ML-r2SCAN meta-GGA gives Y2Ir2Mg3 (C2/m) a free-carrier plasma frequency of 3.5 eV. ML-r2SCAN meta-GGA gives monoclinic Co<sub>5</sub>Ge<sub>2</sub> (C2/m, monoclinic) a free-carrier plasma frequency of 4.7 eV. ML-r2SCAN meta-GGA gives orthorhombic ErZn<sub>2</sub>AlGe (Pmmm, orthorhombic) a free-carrier plasma frequency of 5.1 eV. ML-r2SCAN meta-GGA predicts that Gd2SbO2 (I4/mmm) has a free-carrier plasma frequency of 4.4 eV. ML-r2SCAN meta-GGA predicts that La3TiZn2 (P4/mmm) has a free-carrier plasma frequency of 2.8 eV. ML-r2SCAN, from the Fermi surface gives tetragonal WFe<sub>2</sub>Ni<sub>9</sub> (P4/mmm, tetragonal) an average plasma frequency of 2.4 eV. ML-r2SCAN meta-GGA gives monoclinic Ba<sub>2</sub>ScIn (C2/m, monoclinic) a free-carrier plasma frequency of 1.5 eV. ML-r2SCAN meta-GGA predicts that orthorhombic Cu<sub>7</sub>Zn (Pmmm, orthorhombic) has a free-carrier plasma frequency of 8.4 eV. ML-r2SCAN meta-GGA gives rhombohedral ordered Zr<sub>0.75</sub>Ti<sub>0.25</sub>Sb (R3, rhombohedral) a free-carrier plasma frequency of 3.2 eV. ML-r2SCAN meta-GGA predicts that monoclinic TmTi<sub>31</sub>C<sub>32</sub> (C2/m, monoclinic) has a free-carrier plasma frequency of 3.2 eV. ML-r2SCAN+rVV10 predicts that orthorhombic ordered CsSr<sub>1.5</sub>Ca<sub>1.5</sub>Fe<sub>3</sub>Hg<sub>3</sub>Bi<sub>2</sub> (Amm2, orthorhombic) has a free-carrier plasma frequency of 1.7 eV. ML-r2SCAN meta-GGA gives monoclinic Ca<sub>3</sub>Y<sub>3</sub>In<sub>4</sub>Cu<sub>4</sub>As<sub>4</sub>Pd<sub>4</sub> (Pm, monoclinic) a free-carrier plasma frequency of 3.1 eV.